Machine-learning estimates, not calculations

LaNbO$_{4}$(22$\bar{1}$) (C2/c) with a ZrTe$_{5}$(010) (Cmcm) overlayer; estimated r2SCAN+rVV10 (remark: this method failed a lab check: work of separation); work of separation: 0.4 J/m²
Ba$_{3}$P$_{4}$(010) (Fdd2) with a NaNO$_{3}$(11$\bar{2}$0) (R$\bar{3}$c) overlayer; estimated r2SCAN+rVV10; work of separation: 0.8 J/m²
CuAl(10$\bar{1}$) (C2/m) with an YPt$_{3}$(100) (Pm$\bar{3}$m) overlayer; estimated r2SCAN+rVV10; work of separation: 4.6 J/m²
Pm-3m ThTe(111) on Fm-3m Co2FeAl(111); estimated r2SCAN+rVV10; work of separation: 3.8 J/m²
Al(111) on IrO$_{2}$(110); estimated r2SCAN+rVV10 (remark: this method has passed no lab check, and failed one on pairs that react); work of separation: 3.5 J/m²
F-43m ZnTe(111)B on P-421m BaSe3(100); estimated r2SCAN+rVV10; work of separation: 0.5 J/m²
Cu(100) (Fm$\bar{3}$m) with a Zr$_{2}$Ni(110) (I4/mcm) overlayer; estimated r2SCAN+rVV10; work of separation: 3.4 J/m²
Cd$_{2}$GeAs$_{4}$(001) (Pnma) with a Li$_{3}$N(10$\bar{1}$0) (P6/mmm) overlayer; estimated r2SCAN+rVV10; work of separation: 0.6 J/m²
Pd$_{3}$P$_{2}$S$_{8}$(0001) (P$\bar{3}$m1) with a Nb$_{3}$Se$_{4}$(11$\bar{2}$0) (P6$_{3}$/m) overlayer; estimated r2SCAN+rVV10 (remark: this method failed a lab check: work of separation); work of separation: 0.3 J/m²
Sn(100) on Mg-terminated MgB$_{2}$(0001); estimated r2SCAN+rVV10 (remark: this method has passed no lab check, and failed one on pairs that react); work of separation: 1.6 J/m²
P63/mmc ScAl3C3(0001) on Fm-3m Na2O(111); estimated r2SCAN+rVV10; work of separation: 2.2 J/m²
GdScO$_{3}$(110) (Pnma) with a Pt(111) (Fm$\bar{3}$m) overlayer; estimated r2SCAN+rVV10 (remark: this method failed a lab check: work of separation); work of separation: 1.5 J/m²
Pnma Fe3C(110) on Fm-3m Ag(100); estimated r2SCAN+rVV10; work of separation: 2.3 J/m²
P-62m Pd2Si(0001) on Pm-3m ScRh3(111); estimated r2SCAN+rVV10; work of separation: 3.7 J/m²
I4/mmm Pt2Si(112) on C2/m Pt3Si(10-1); estimated r2SCAN+rVV10; work of separation: 3 J/m²
C2/m CoGe(100) on P-3m1 Tm2O2S(0001); estimated r2SCAN+rVV10 (remark: this method failed a lab check: work of separation); work of separation: 1.3 J/m²